Wherever a method is named below, the value is a machine-learned estimate of what it would give, not a calculation or measurement. Some random noise has been added.

Based on ML-HSE06, the full dissociation energy (cost of separating the cluster into a vacancy and individual dopants, all neutral) for a single P2As2V defect in germanium is estimated at about 5.94 eV.
For the 1NN complex of Cu at a site normally held by Si with a single N atom replacing Si in SiGe, ordered as zinc blende (the real alloy is random), ML-HSE06 gives the defect binding energy (pair and separate parts all uncharged, positive means bound) as 1.1 eV.
ML-HSE06 puts the binding energy for the As_O substitutional defect and a single Bi atom replacing O side by side in α-quartz SiO2 (remark: all defects neutral) at 0.7 eV.
The predicted relaxed work of separation for Au(001) on caesium chloride-type RuSi(110) with 9.8e14 S atoms per square centimetre trapped beneath the film (remark: not checked against measurements), using ML-r2SCAN, is 0.4 J/m2.
